Learned estimates of DFT results for real and hypothetical materials (not calculations):

[an ML model of a dielectric-dependent hybrid + spin-orbit coupling] β-In₀.₅Al₀.₅GaO₃/β-AlGaO₃, (010) orientation, at the in-plane lattice constant of β-Ga₂O₃ (remark: this method failed a lab check): VBO (β-Al₀.₅In₀.₅GaO₃ − β-AlGaO₃) = 0.22 eV
[an ML model of a dielectric-dependent hybrid + spin-orbit coupling] Pb₀.₅Sr₀.₅TiO₃/SrSnO₃, (001) orientation, at the in-plane lattice constant of SrTiO₃ (remark: this method failed a lab check): VBO (Sr₀.₅Pb₀.₅TiO₃ − SrSnO₃) = 1.87 eV
[an ML model of a dielectric-dependent hybrid + spin-orbit coupling] β-Al₀.₂₅In₀.₂₅Ga₁.₅O₃/β-Ga₀.₇₅Al₁.₂₅O₃, (2̄01) orientation, at the in-plane lattice constant of β-Al₀.₅In₀.₅GaO₃ (remark: this method failed a lab check): VBO (β-Al₀.₂₅In₀.₂₅Ga₁.₅O₃ − β-Al₁.₂₅Ga₀.₇₅O₃) = 0.32 eV
[an ML model of a dielectric-dependent hybrid + spin-orbit coupling] LaSc₀.₂₅Ga₀.₇₅O₃/PbSn₀.₇₅Hf₀.₂₅O₃, (001) orientation, at the in-plane lattice constant of PbSnO₃ (remark: this method failed a lab check): VBO (LaGa₀.₇₅Sc₀.₂₅O₃ − PbHf₀.₂₅Sn₀.₇₅O₃) = -0.66 eV
[an ML model of a dielectric-dependent hybrid + spin-orbit coupling] Sr0.5Pb0.5Zr0.5Hf0.5O3/KTaO3 on NdScO3(001) (remark: this method failed a lab check): VBO (Sr₀.₅Pb₀.₅Zr₀.₅Hf₀.₅O₃ − KTaO₃) = 0.97 eV
[an ML model of a dielectric-dependent hybrid + spin-orbit coupling] SrHfO₃/La₀.₅Bi₀.₅Al₀.₂₅In₀.₇₅O₃, (001) orientation, at the in-plane lattice constant of BaSn₀.₂₅Ti₀.₇₅O₃ (remark: this method failed a lab check): VBO (SrHfO₃ − La₀.₅Bi₀.₅Al₀.₂₅In₀.₇₅O₃) = -1.22 eV
[an ML model of a dielectric-dependent hybrid + spin-orbit coupling] β-Al₁.₂₅In₀.₂₅Ga₀.₅O₃/β-Ga₁.₂₅Al₀.₇₅O₃, (001) orientation, at the in-plane lattice constant of β-In₀.₅Ga₁.₅O₃ (remark: this method failed a lab check): VBO (β-Al₁.₂₅In₀.₂₅Ga₀.₅O₃ − β-Al₀.₇₅Ga₁.₂₅O₃) = -0.17 eV
[an ML model of a dielectric-dependent hybrid + spin-orbit coupling] SrSnO₃/NaSbO₃, (001) orientation, at the in-plane lattice constant of K₀.₅Ag₀.₅SbO₃ (remark: this method failed a lab check): VBO (SrSnO₃ − NaSbO₃) = 0.05 eV